These calculated values have been blurred a little, so none is exact

* wurtzite AlN, nearest-neighbour configuration of Ti at a site normally held by Al and Y at a site normally held by Al: approximate HSE06 +1/0 thermodynamic level (from VBM) 3.58 eV